Estimates, from a fitted model

Columns: ML-estimated volume per atom [Å³ per atom]; ML-estimated bulk modulus [GPa]; ML-estimated Debye temperature Θ_D [kelvin]; ML-estimated linear thermal expansion coefficient [10⁻⁶/K]; ML-estimated shear modulus [GPa]
CaV₄Pd₃S₁₂ is 18.24, 64, 290, 13.3, 25
CaFeSbP₂O₇ is 13.60, 63, 400, 10.6, 35
O₁₄P₇SrTl is 15.12, 32.5, 320, 19.0, 21
Cr₅H₄ClO₁₀ is 9.71, 109, 570, 11.0, 59
C₈H₉NO₄Se is 10.14, 14.1, 280, 28.1, 7.0
Ta2Ni4O9 (Pbcn) is 10.51, 182, 490, 9.1, 80
CdBr₂C₃H₆N₄ is 13.71, 11.5, 200, 26.5, 6.3
Na₂ZrN₂ (P3̄m1, #164) is 13.63, 92, 530, 15.0, 66
Na₂In₂B₂SO₁₀ is 11.76, 74, 430, 14.3, 33
NaH₅C₅ is 10.19, 12.7, 320, 36.8, 6.5
FeC₂H₂INF₃ is 15.91, 13.5, 190, 20.8, 7.1
Ba₃Pd₅ (Cmcm, #63) is 23.8, 61, 180, 17.7, 22
Sr(AuH)2 is 15.76, 63, 200, 18.8, 24
SnH₆Sb₂S is 17.87, 12.7, 180, 19.5, 8
KSbBrF₃ (P1̄, #2) is 21.3, 17.6, 180, 32.9, 9
BaBBrO5 is 14.95, 46.0, 310, 24.2, 23
K₂Sn₃ZnSe₈ is 30.1, 19.6, 160, 19.4, 11
TiOF is 11.23, 125, 530, 12.5, 58
Zn₂GeF₈(H₂O)₆ is 8.92, 37.2, 370, 21.1, 17
AsH₆C₆NO₅ is 10.44, 12.6, 270, 27.2, 7.0
Rb₅Al₃Cd₃Te₁₀ is 36.6, 17.3, 140, 24.1, 9
Li4FeSbO6 is 9.18, 116, 590, 15.6, 69
CaH₂I₂O is 22.5, 17.4, 170, 26.6, 10
Li₂.₅As₀.₆₁Se₀.₃₉ is 16.45, 33.5, 430, 25.1, 32
Rb₂PdSe₂ is 29.4, 31.1, 180, 26.4, 14
Y₀.₉₉Eu₀.₀₁OBr is 20.1, 42.3, 260, 17.8, 27
ReSe8Cl6 (C2/c) is 27.5, 13.3, 140, 29.1, 6.8
TaNi₂BO₆ is 9.69, 193, 550, 8.3, 90
CaCoS₂O₆ is 13.12, 49.4, 390, 14.0, 27
H₉C₃SICl₂ is 14.13, 8.6, 170, 32.5, 3.7
IrAg₂ is 15.88, 164, 270, 12.0, 58
CaMg₅ is 26.7, 33.0, 380, 21.7, 21